Estimates for ideal, clean interfaces

- Ta(110) on W-ended WC(0001) (tungsten carbide structure): ML-predicted r2SCAN+rVV10 (remark: this method has passed no lab check, and failed one on pairs that react) ideal work of separation (W_sep) 5.59 J/m^2
- Pm-3m VTc(110) on P21/c Bi2O3(10-1): ML-predicted r2SCAN+rVV10 (remark: this method failed a lab check: work of separation) separation work 1.49 J/m^2